Rough figures, taken from calculations and perturbed at random.

For Cu3Co on amorphous SiO2 (remark: a learned potential made the glass; doubtful), the hole injection barrier expected from approximate r²SCAN with HSE06 band edges is 5.1 eV.
The short answer is that the approximate r²SCAN E_seg (relative to bulk Si₀.₅Ge₀.₅) for Sb in place of Ge or Si at the interface of Si0.5Ge0.5 on Si(110) (1.19×10¹⁴ per cm²) (remark: the alloy is an ordered stand-in) is about -0.03 eV.
The value we adopt for the approximate HSE association energy (neutral pair from neutral constituents, positive means attraction) of the Na-H pair (Na_Cu–Hᵢ) in cuprite cuprous oxide is about 0.2 eV.
Approximate r²SCAN+rVV10 with HSE06 band edges conduction band discontinuity ΔEc (positive if higher in LaYO₃) for LaYO₃(100)/Pb₂O₃(101̄): 3.9 eV.
Modelling the Sn-Li pair (Sn_Si–Liᵢ) in quartz (silica) (No. 154) with approximate HSE, one finds that the association energy (neutral pair from neutral constituents, positive means attraction) is 2.5 eV.
The value we adopt for the approximate r²SCAN with HSE06 band edges hole injection barrier of YPt3 on GaN(10-10) (remark: this method failed its lab check) is about 2.03 eV.
Next is Mg on Si's site next to interstitial O in β-Si3N4 (P63/m) (remark: the host may rearrange around Mg_Si–O_i(-4); Mg_Si–O_i(-4) may not be converged; Mg_Si–O_i can rearrange into a lower defect; the host may rearrange around O_i(-2)), where approximate PBE0 puts the association energy ((Mg_Si–Oᵢ)⁴⁻ from Mg_Si²⁻ + Oᵢ²⁻, positive means attraction) at about -1.52 eV.
In the approximate HSE description of Mg on Hf's site next to interstitial H in HfZrO4 (Pc, an ordered alloy) (remark: the host may rearrange around Mg_Hf(0)), the association energy (neutral pair from neutral constituents, positive means attraction) is about 5.59 eV.
The predicted metastable trap level Et − Ev (-/2-) for the Si-vacancy pair (Si_Y–v_Y) in bixbyite yttrium oxide, using approximate r²SCAN, is 1.06 eV.
For the S-vacancy pair (S_O–v_Zn) in B4 zinc oxide (remark: S_O–v_Zn can rearrange into a lower defect), the approximate PBE0 trap level Et − Ev (0/2-) is 1.8 eV.
